Approximate values from a learned model for possibly hypothetical materials (not calculations):

- Bi4ThO12 in P-31m, at 300 K: ML-DFT (r2SCAN) lattice thermal conductivity κ_pure of isotopically pure material 6.7 W/(m·K)
- Ca2GeO4 in R3: ML-DFT (r2SCAN) directionally averaged lattice thermal conductivity κl at 300 K for a monoisotopic composition (Peierls–Boltzmann equation, r2SCAN) 2.66 W/(m·K)
- NiCoGaO₄ (nickel cobalt gallium oxide) in P4₁22, T = 300 K: ML-r2SCAN+U lattice thermal conductivity κ_pure of isotopically pure material 46 W/(m·K)
- NaCdAs (sodium cadmium arsenide) in P4/nmm, T = 300 K: ML-DFT (r2SCAN) lattice thermal conductivity κ_pure of isotopically pure material 1.53 W/(m·K)
- ZnBi2Te9Pb5 in F-43m: ML-r2SCAN+rVV10 directionally averaged lattice thermal conductivity κl at 300 K for a monoisotopic composition (Peierls–Boltzmann equation, r2SCAN) 0.46 W/(m·K)
- SrNdGaGeO6 in P-1: ML-DFT (r2SCAN) directionally averaged lattice thermal conductivity κl at 300 K for a monoisotopic composition (Peierls–Boltzmann equation, r2SCAN) 4.6 W/(m·K)
- ordered Sn₀.₅Ge₀.₅Te in Pm, T = 300 K: ML-r2SCAN+rVV10 lattice thermal conductivity κ_pure of isotopically pure material 2.38 W/(m·K)
- LuInO₃ (lutetium indium oxide) in P6₃cm, T = 300 K: ML-DFT (r2SCAN) lattice thermal conductivity κ_pure of isotopically pure material 9.5 W/(m·K)
- Al₂Te₃ (aluminum telluride) in P2/c: ML-r2SCAN+rVV10 directionally averaged lattice thermal conductivity κl at 300 K for a monoisotopic composition (Peierls–Boltzmann equation, r2SCAN) 2.05 W/(m·K)
- ordered Zn₀.₈₇₅Hg₀.₁₂₅SnAs₀.₃₇₅P₁.₆₂₅ in P2, temperature: 300: ML-DFT (r2SCAN) directionally averaged lattice thermal conductivity κl at 300 K for a monoisotopic composition (Peierls–Boltzmann equation, r2SCAN) 9.9 W/(m·K)
- TmInO₃ (thulium indium oxide) in P6₃cm: ML-DFT (r2SCAN) directionally averaged lattice thermal conductivity κl at 300 K for a monoisotopic composition (Peierls–Boltzmann equation, r2SCAN) 10.7 W/(m·K)
- Na₂SeO₄ in P2₁/c: ML-r2SCAN+rVV10 directionally averaged lattice thermal conductivity κl at 300 K for a monoisotopic composition (Peierls–Boltzmann equation, r2SCAN) 1.36 W/(m·K)
- ordered Hg₀.₅Cd₀.₅Te in I-42d, T = 300 K: ML-r2SCAN+rVV10 lattice thermal conductivity κ_pure of isotopically pure material 0.67 W/(m·K)
- BaNi₂O₃ (barium nickel oxide) in I4₁/amd, T = 300 K: ML-DFT (r2SCAN) lattice thermal conductivity κ_pure of isotopically pure material 4.0 W/(m·K)
- K₂LiInAs₂ (potassium lithium indium arsenide) in Cmce, temperature: 300: ML-DFT (r2SCAN) directionally averaged lattice thermal conductivity κl at 300 K for a monoisotopic composition (Peierls–Boltzmann equation, r2SCAN) 1.96 W/(m·K)
- Sr2AlSbO6 in R-3, temperature: 300: ML-DFT (r2SCAN) directionally averaged lattice thermal conductivity κl at 300 K for a monoisotopic composition (Peierls–Boltzmann equation, r2SCAN) 4.0 W/(m·K)
- LuGa3O6 in Aea2, temperature: 300: ML-DFT (r2SCAN) directionally averaged lattice thermal conductivity κl at 300 K for a monoisotopic composition (Peierls–Boltzmann equation, r2SCAN) 3.7 W/(m·K)
- Rb4TlPb2YO6 in P21, temperature: 300: ML-DFT (r2SCAN) directionally averaged lattice thermal conductivity κl at 300 K for a monoisotopic composition (Peierls–Boltzmann equation, r2SCAN) 0.78 W/(m·K)
- PbTiO₄ (lead titanium oxide) in Pca2₁, T = 300 K: ML-r2SCAN+U lattice thermal conductivity κ_pure of isotopically pure material 4.5 W/(m·K)
- Sr₃Cr(BO₃)₃ in R-3, T = 300 K: ML-r2SCAN+U lattice thermal conductivity κ_pure of isotopically pure material 3.4 W/(m·K)
- Cs9In2Bi5O15 in Pmm2, at 300 K: ML-DFT (r2SCAN) lattice thermal conductivity κ_pure of isotopically pure material 0.68 W/(m·K)
- Ga₂Sn₂O₅ (gallium tin oxide) in C2, temperature: 300: ML-DFT (r2SCAN) directionally averaged lattice thermal conductivity κl at 300 K for a monoisotopic composition (Peierls–Boltzmann equation, r2SCAN) 2.59 W/(m·K)
- B₇O₃N₅ in C2, T = 300 K: ML-DFT (r2SCAN) lattice thermal conductivity κ_pure of isotopically pure material 68 W/(m·K)
- BaF₂ (barium fluoride) in Fm-3m, T = 300 K: ML-DFT (r2SCAN) lattice thermal conductivity κ_pure of isotopically pure material 7.8 W/(m·K)
- ZnAl₂N₂S in Cmc2₁, temperature: 300: ML-DFT (r2SCAN) directionally averaged lattice thermal conductivity κl at 300 K for a monoisotopic composition (Peierls–Boltzmann equation, r2SCAN) 42 W/(m·K)
- TlTaO₃ (thallium tantalum oxide) in Pnma: ML-r2SCAN+rVV10 directionally averaged lattice thermal conductivity κl at 300 K for a monoisotopic composition (Peierls–Boltzmann equation, r2SCAN) 2.38 W/(m·K)
- Sr3BiO7 in Cmcm: ML-DFT (r2SCAN) directionally averaged lattice thermal conductivity κl at 300 K for a monoisotopic composition (Peierls–Boltzmann equation, r2SCAN) 1.96 W/(m·K)
- In₂GaP₃ (indium gallium phosphide) in C2/c, temperature: 300: ML-DFT (r2SCAN) directionally averaged lattice thermal conductivity κl at 300 K for a monoisotopic composition (Peierls–Boltzmann equation, r2SCAN) 12.8 W/(m·K)
- Rb₂Pt₃Sb₂O₁₂ in C2/m, temperature: 300: ML-r2SCAN+rVV10 directionally averaged lattice thermal conductivity κl at 300 K for a monoisotopic composition (Peierls–Boltzmann equation, r2SCAN) 14.1 W/(m·K)
- Fr₁₁KGdPb₆F₂₇ in C2/c, T = 300 K: ML-DFT (r2SCAN) lattice thermal conductivity κ_pure of isotopically pure material 0.50 W/(m·K)
- TbHfTaN₄ (terbium hafnium tantalum nitride) in Pnma: ML-r2SCAN+rVV10 directionally averaged lattice thermal conductivity κl at 300 K for a monoisotopic composition (Peierls–Boltzmann equation, r2SCAN) 7.2 W/(m·K)
- ErVSeO₆ in P-31c, T = 300 K: ML-r2SCAN+U lattice thermal conductivity κ_pure of isotopically pure material 4.5 W/(m·K)